## a-Y0.52Si0.48O0.907N0.556
ML-hybrid DFT (HSE06) results
remark: a learned potential made the glass
estimated band gap including tail states: 4.19 eV

## amorphous 55.5Al2O3–31.9SiO2–12.6Ta2O5 (mol%)
ML-DFT (r2SCAN) results
remark: a learned potential made the glass
estimated band gap including tail states: 3.97 eV